Estimates from a network trained on simulations for materials that may not exist.

HgMo2Te4 (No. 162), Te-on-Hg antisite defect (Te_Hg); ML-hybrid DFT (HSE06) (remark: further charges may be stable); transition level above valence band (0/-1): 0.93 eV
C8H22N2O7 (P212121); ML-r²SCAN+rVV10, without spin-orbit coupling, averaged at 300 K, over all directions; mean hole mass: 17.6 mₑ
Rb3GaAc2O6 (No. 12); ML-DFT (r2SCAN); mean electron effective mass: 0.42 m_e
Zr(0001)/In2O3(110) (bixbyite type) interface; ML-r²SCAN+rVV10 with HSE06 band edges; electron barrier: -0.51 eV
Zn0.5Cd0.5S/In0.5Al0.5P on Ge0.96875Sn0.03125(110); ML-HSE06 + spin-orbit coupling (remark: this method failed a lab check); electron barrier from the first layer into the second: 0.48 eV
Pt(111)/orthorhombic perovskite-type CaTiO3(100) interface; ML-r²SCAN+rVV10 with HSE06 band edges; electron barrier: 0.74 eV
ordered Ba0.5Ca0.5Si2 (No. 62); ML-DFT (r2SCAN); estimated band gap: 0.93 eV
Si5Br8Cl4 (No. 82); ML-hybrid DFT (HSE06); estimated band gap: 4.55 eV
Mo3PtB3 (No. 63); ML-DFT (r2SCAN); bulk modulus: 311 GPa
Cu2NiTe4 (No. 58); ML-hybrid DFT (HSE06); estimated band gap: 0.00 eV
ZrCo3 (No. 166), (11-20) surface; ML-DFT (r2SCAN); surface energy: 2.34 J/m2
monolayer phosphorene on Bi(0001); ML-r²SCAN+rVV10 with HSE06 band edges (remark: this method failed a lab check); electron barrier: 0.48 eV
BaCl4 (No. 2); ML-r²SCAN+rVV10; mean electron effective mass: 2.65 m_e
PdTe2/ZrS2 monolayer junction; ML-r²SCAN+rVV10 with HSE06 band edges (remark: this method failed a lab check); electron barrier: 0.30 eV
bilayer IrS2; ML-r²SCAN+rVV10 (remark: this method failed a lab check); work of separation: 0.558 J/m²
Sc29Ta8Ag43 (I-42m); ML-DFT (r2SCAN); formation energy: -0.13 eV/atom